Surrogate-model predictions

ML-r2SCAN+rVV10 run on cubic Ni (111) covered by monoclinic TaS₃ (101̄) finished: work of separation W_sep = 1.6 J m-2
ML-r2SCAN+rVV10 run on tetragonal Ba₃SiO₅ (112) covered by orthorhombic CuSe₂ (010) (remark: this method failed a lab check: work of separation) finished: work of separation W_sep = 0.5 J m-2
ML-r2SCAN+rVV10 run on Pbcn Mo2C(010) on P63/mmc Nb4AlC3(0001) finished: work of separation W_sep = 4.8 J m-2
ML-r2SCAN+rVV10 run on cubic CeO₂ (110) covered by cubic ZnS (100) finished: work of separation W_sep = 1 J m-2
ML-r2SCAN+rVV10 run on orthorhombic InOF (011) covered by cubic TiW (110) [bcc (110)] (remark: this method failed a lab check: work of separation) finished: work of separation W_sep = 3.3 J m-2
ML-r2SCAN+rVV10 run on rhombohedral TlBiTe₂ (101̄4) covered by tetragonal WSi₂ (001) (remark: this method failed a lab check: work of separation) finished: work of separation W_sep = 1.4 J m-2
ML-r2SCAN+rVV10 run on Pnma SrH2(011) on R-3m CuGaO2(01-12) finished: work of separation W_sep = 1.1 J m-2
ML-r2SCAN+rVV10 run on cubic MgAl₂O₄ (100) covered by orthorhombic SrNbO₃ (010) (remark: this method failed a lab check: work of separation) finished: work of separation W_sep = 2.5 J m-2
ML-r2SCAN+rVV10 run on La(111) on LiNbO3(11−20) (lithium niobate structure) (remark: this method failed a lab check: a work of adhesion's change between two substrates) finished: work of separation W_sep = 1.9 J m-2
ML-r2SCAN+rVV10 run on tetragonal Zr₉S₂ (101) covered by tetragonal MoO₂ (100) finished: work of separation W_sep = 3.4 J m-2
ML-r2SCAN+rVV10 run on cubic Ge (111) covered by orthorhombic PtGe (011) (remark: this method failed a lab check: work of separation) finished: work of separation W_sep = 1.9 J m-2
ML-r2SCAN+rVV10 run on Pm-3m ZrRh3(110) on Pm-3m LaAlO3(110) (remark: this method failed a lab check: work of separation) finished: work of separation W_sep = 2.2 J m-2
ML-r2SCAN+rVV10 run on cubic Au (110) covered by tetragonal Mo₂N (100) finished: work of separation W_sep = 2.8 J m-2
ML-r2SCAN+rVV10 run on tetragonal NbP (001) covered by cubic Cu (100) finished: work of separation W_sep = 3.7 J m-2
ML-r2SCAN+rVV10 run on P42/mnm IrO2(101) on Pnnm FeAs2(010) (remark: this method failed a lab check: work of separation) finished: work of separation W_sep = 1.7 J m-2
ML-r2SCAN+rVV10 run on orthorhombic RuAl₂ (001) covered by hexagonal ZrB₂ (101̄1) (remark: this method failed a lab check: work of separation) finished: work of separation W_sep = 3.4 J m-2